Properties predicted by machine learning for possibly hypothetical materials:

Calculations on Fr2WBr6 (space group Fm-3m) with ML-HSE06 yield an estimated bandgap of 1.29 eV.

Calculations on amorphous Si31Ba7.8O44.1N17.1 with ML-r2SCAN with HSE06's shift (remark: a learned potential made the glass; this method failed a lab check) yield an estimated band gap energy by the Tauc method of 5.22 eV.

Calculations on the interface of In0.6875Ga0.3125P with Hg0.375Zn0.625S, (110) orientation, at the in-plane lattice constant of Ge with ML-HSE06 + SOC (remark: this method failed a lab check) yield a CBO (Hg0.375Zn0.625S − In0.6875Ga0.3125P) of -0.58 eV.

Calculations on Sr4As2O (001) grown on AlInP2 (112) [zincblende (110)] with ML-r2SCAN+rVV10 (remark: this method failed a lab check) yield an ideal work of separation of 0.72 J m⁻².